{"formula": "BaCa2F6", "sg": "P-31m", "xc": "ML-r2SCAN", "remark": "without LO-TO splitting", "highest phonon wavenumber at q = 0 (without LO–TO splitting) [1/cm]": 417}
{"formula": "ScAuO2", "sg": "R-3m", "xc": "ML-r²SCANh", "remark": "without LO-TO splitting", "highest phonon wavenumber at q = 0 (without LO–TO splitting) [1/cm]": 667}
{"formula": "HfZr3CN3", "sg": "Pm-3m", "xc": "ML-r2SCAN", "remark": "without LO-TO splitting", "highest phonon wavenumber at q = 0 (without LO–TO splitting) [1/cm]": 592}
{"formula": "Sr(OH)F", "sg": "P63mc", "xc": "ML-r2SCAN", "remark": "without LO-TO splitting", "highest phonon wavenumber at q = 0 (without LO–TO splitting) [1/cm]": 3693}
{"formula": "La4LuBiV6O24", "sg": "I-4m2", "xc": "ML-PBEsol+U", "remark": "without LO-TO splitting", "highest phonon wavenumber at q = 0 (without LO–TO splitting) [1/cm]": 907}
{"formula": "Ba4BiO7", "sg": "P21", "xc": "ML-r2SCAN", "remark": "without LO-TO splitting", "highest phonon wavenumber at q = 0 (without LO–TO splitting) [1/cm]": 627}
{"formula": "BaLiCaTcO6", "sg": "P2", "xc": "ML-r2SCAN", "remark": "without LO-TO splitting", "highest phonon wavenumber at q = 0 (without LO–TO splitting) [1/cm]": 813}
{"formula": "MgBe2Zn2S5", "sg": "P-4", "xc": "ML-r2SCAN", "remark": "without LO-TO splitting", "highest phonon wavenumber at q = 0 (without LO–TO splitting) [1/cm]": 556}
{"formula": "SrAl2Te3AuCl2O18", "sg": "P1", "xc": "ML-r2SCAN", "remark": "without LO-TO splitting", "highest phonon wavenumber at q = 0 (without LO–TO splitting) [1/cm]": 1045}
{"formula": "Ba3Al19Ni3Ag6", "sg": "Cm", "xc": "ML-r2SCAN", "remark": "without LO-TO splitting", "highest phonon wavenumber at q = 0 (without LO–TO splitting) [1/cm]": 378}
{"formula": "CuPaF", "sg": "P-1", "xc": "ML-r²SCAN+rVV10", "remark": "without LO-TO splitting", "highest phonon wavenumber at q = 0 (without LO–TO splitting) [1/cm]": 310}
{"formula": "Y2As4O13", "sg": "C2221", "xc": "ML-r2SCAN", "remark": "without LO-TO splitting", "highest phonon wavenumber at q = 0 (without LO–TO splitting) [1/cm]": 1008}
{"formula": "RbSbBrF3", "sg": "Pbca", "xc": "ML-r2SCAN", "remark": "without LO-TO splitting", "highest phonon wavenumber at q = 0 (without LO–TO splitting) [1/cm]": 550}
{"formula": "AgBe2InS4", "sg": "Cm", "xc": "ML-r²SCAN+rVV10", "remark": "without LO-TO splitting", "highest phonon wavenumber at q = 0 (without LO–TO splitting) [1/cm]": 586}
{"formula": "La4MnOS6", "sg": "P63mc", "xc": "ML-r2SCAN", "remark": "without LO-TO splitting", "highest phonon wavenumber at q = 0 (without LO–TO splitting) [1/cm]": 397}
{"formula": "Li2FeSnO4", "sg": "C2/c", "xc": "ML-r²SCAN+U+rVV10", "remark": "without LO-TO splitting", "highest phonon wavenumber at q = 0 (without LO–TO splitting) [1/cm]": 625}
{"formula": "K4Sb4MoW3O24", "sg": "Ima2", "xc": "ML-r2SCAN", "remark": "without LO-TO splitting", "highest phonon wavenumber at q = 0 (without LO–TO splitting) [1/cm]": 967}
{"formula": "Ra3Ge6O9N4", "sg": "P3", "xc": "ML-r2SCAN", "remark": "without LO-TO splitting", "highest phonon wavenumber at q = 0 (without LO–TO splitting) [1/cm]": 929}
{"formula": "NiCN2", "sg": "P63/mmc", "xc": "ML-r2SCAN", "remark": "without LO-TO splitting", "highest phonon wavenumber at q = 0 (without LO–TO splitting) [1/cm]": 2166}
{"formula": "SrVO3Cl", "sg": "Pnma", "xc": "ML-r2SCAN", "remark": "without LO-TO splitting", "highest phonon wavenumber at q = 0 (without LO–TO splitting) [1/cm]": 983}
{"formula": "CsLiY2O4", "sg": "Cmcm", "xc": "ML-r2SCAN", "remark": "without LO-TO splitting", "highest phonon wavenumber at q = 0 (without LO–TO splitting) [1/cm]": 649}
{"formula": "CaGa2TeS3", "sg": "Pna21", "xc": "ML-r²SCAN+rVV10", "remark": "without LO-TO splitting", "highest phonon wavenumber at q = 0 (without LO–TO splitting) [1/cm]": 387}
{"formula": "C3H18N9O8Ta", "sg": "Pc", "xc": "ML-r2SCAN", "remark": "without LO-TO splitting", "highest phonon wavenumber at q = 0 (without LO–TO splitting) [1/cm]": 3741}
{"formula": "C12H22O6Zn", "sg": "P-1", "xc": "ML-r²SCAN+rVV10", "remark": "without LO-TO splitting", "highest phonon wavenumber at q = 0 (without LO–TO splitting) [1/cm]": 3296}